At the ML-DFT (r2SCAN) level, non-crystalline Ge–Sb–Te–S (17 at.% Ge, 40 at.% Sb, 14 at.% Te and 29 at.% S) (remark: a learned potential made the glass) shows a static dielectric constant of 28.3. At the ML-DFT (r2SCAN) level, SrCa2Cu2Si6Pt3Rh [I-4m2] shows a plasma frequency of 4.36 eV. At the ML-hybrid DFT (HSE06) level, a thallium vacancy (VTl) in Tl₂LaBiSe₄ [P2/m, no. 10] (remark: further charges may be stable) shows a transition level above valence band (0/-1) of 0.00 eV. According to ML-r²SCAN+rVV10, Cs₉Zr₃ScCl₂₄ [Fm-3m, no. 225] has a mean electron mass of 6.1 m_e. According to ML-DFT (r2SCAN), RbAlO₂ [Cmce, no. 64] has an energy of formation of -2.76 eV/atom. According to ML-r²SCAN+rVV10, bilayer SnCAsH3O3 (remark: this method failed a lab check) has a work of separation of 0.229 J/m². At the ML-DFT (r2SCAN) level, Ag5Rh3Si2 [Imma] shows a predicted band gap of 0.00 eV. According to ML-DFT (r2SCAN), Hf₂Sn₉Mo₃As₁₉ [P-1, no. 2] has a shear modulus of 37.5 GPa. At the ML-r²SCAN+rVV10 with HSE06 band edges level, the WS₂(0001)/AlInAs₂(112) [zincblende (110)] heterojunction shows a valence offset (film less substrate) of -0.13 eV. At the ML-DFT (r2SCAN) level, a crystalline VPdN₂ gate on amorphous ZrO₂ (remark: a learned potential made the glass) shows a unrelaxed work of separation of 1.85 J/m². At the ML-hybrid DFT (HSE06) level, KTl₃(TeO₃)₂ [P321, no. 150] shows a predicted band gap of 3.25 eV. At the ML-r²SCAN with HSE06's shift level, amorphous Si70Co26Ta4 oxide (remark: a learned potential made the glass; this method failed a lab check) shows a predicted Tauc gap of 4.75 eV. At the ML-DFT (r2SCAN) level, Ca2ZnTeS5 [Cmc21] shows a mean electron mass of 0.38 m_e. According to ML-r²SCAN+U+rVV10, MoF4 [P-31m] has a mean electron mass of 11.3 m_e. According to an ML model of the study of a defect (r²SCAN+rVV10, against HSE06's band edges), a cadmium interstitial (Cdᵢ) in As₂Te₃ [R-3m, no. 166] (remark: further charges may be stable) has a defect's formation energy in mid-gap, under the growth that favours it of 1.53 eV. According to ML-DFT-PBEsol, the SrMn₂O₃ (010) surface [Cmc2₁, no. 36] has an ionization energy of 3.27 eV.